Co9Hf2Th in R-3m, Hf and Co on each other's sites, charge: 0 by ML-r²SCAN -> swap energy ΔE_swap for two nearby atoms 1.0 eV
P-copper(I) tetrathiomolybdate by ML-r²SCAN -> E_f -0.5 eV atom⁻¹
Al3MoPd12 in P4/mmm by ML-r²SCAN -> E_f -0.5 eV atom⁻¹
ordered Hg0.25Zn0.75Se in P-43m by ML-r²SCAN -> mh* 0.7 m₀
film of cubic HoTe(100) on tetragonal Rb2HgO2(001), lattice match 2 by ML-r2SCAN+rVV10 with HSE06 band edges (remark: this method failed a lab check; 4f levels left out) -> electron Schottky barrier 2.3 eV
Al6As4GeNb15 in Pnma by ML-r²SCAN -> E_f -0.5 eV atom⁻¹
GeRhTe in Pbca, substitutional O impurity at the Te site, in the growth that favours it most by ML-r2SCAN with HSE06 band edges (remark: further charges may be stable) -> defect formation energy E^f for a mid-gap Fermi level 2.9 eV
Pb3Mn gate electrode on a-Al2O3 by ML-r²SCAN (remark: a learned potential made the glass) -> work of adhesion Wad for rigid separation 0.2 J/m²
F6NiSn in P1 by ML-r²SCAN -> optical dielectric constant calculated with r2SCAN 2.4
CaV4Se8 in F-43m by ML-r²SCAN -> predicted VBM–CBM gap 0.1 eV
amorphous SiO2/HfO2 with a mixed-oxide dipole layer (75% Po, 25% Ag) by ML-r²SCAN (remark: a learned potential made the glass; this method failed a lab check; the HfO2 is largely crystalline) -> threshold voltage shift -0.88 V
As2O4Sn in C2 by ML-r²SCAN -> optical dielectric constant calculated with r2SCAN 4.1